In place of calculations or measurements, all entries below give a machine-learned model's estimate of what the named method would yield. Some random noise has been added.

With exchange and correlation described by ML-HSE06, the binding energy E_b (positive means attraction) for neutral defects for the silicon-platinum pair (Si_N–Pt_i) in h-BN is 4.8 eV.
The value we adopt for the ML-r2SCAN relaxed work of separation (impurity left on the energetically preferred surface) of Sb(0001) bonded to NiGe(011) with C at 4.9 atoms per nm² in between (remark: not checked against measurements) is 0.3 J/m^2.
For the Sn/Si(100) heterointerface hosting an extra O atom between lattice sites (remark: an idealized interface), the bulk-to-interface segregation energy expected from ML-r2SCAN is about -0.1 eV.
Applied to the Ta_In–N_i complex in bixbyite In2O3 (Ia-3), ML-HSE06 gives the binding energy (isolated defects minus complex) for neutral pair from neutral constituents as 2.1 eV.
Turning to titanium in an interstitial position next to sulfur at a substitutional site in carbon (Fd-3m, No. 227), the ML-HSE06 association energy (> 0 is attractive) for neutral defects amounts to 2.1 eV.
The value we adopt for the ML-HSE06 binding energy (positive if they attract) (between neutral defects) of the Co–P complex (Co$_{\mathrm{i}}$–P$_{\mathrm{O}}$) in cubic yttria (Ia-3) is 4.68 eV.
Density functional theory with ML-r²SCAN+rVV10 puts the relaxed work of separation (impurity left on the energetically preferred surface) for a layer of Nb(110) on a substrate of HfSi(210) with F impurities at 1.0e15 cm⁻² sandwiched between them (remark: this method has passed no lab check, and failed one on pairs that react) at 1.24 J/m^2.
Note on Pd(001)/baddeleyite-type HfO2(-111) with an amount of H equivalent to 0.72 ML between film and substrate (remark: not checked against measurements): separation energy per unit area (after relaxation, impurity kept on the side that minimizes the energy) with ML-r2SCAN is 0.54 J/m^2.
Next is the Al-Br pair (Al_Si–Br_Ge) in zinc-blende SiGe (ordered alloy), where ML-HSE06 puts the binding energy Eb for neutral pair from neutral constituents (positive if bound) at 2.2 eV.
[ML-HSE06] The E_bind for neutral pair from neutral constituents (positive means attraction) for a calcium–oxygen defect pair (Ca_W–Oᵢ) in tungstenite (tungsten disulfide) (#194) is 1.0 eV.
According to ML-r2SCAN, the segregation energy (minimum dopant energy over interface sites minus its energy within the semiconductor) for the YPd3/Si(100) interface with an interstitial Cr atom (remark: an idealized interface) equals -1.5 eV.
In the case of an interstitial C atom adjacent to a P atom occupying a Ga lattice site (C_{i}–P_{Ga}) in cubic gallium monoarsenide, the binding energy (positive if they attract) (between neutral defects) from ML-HSE06 is 1.7 eV.
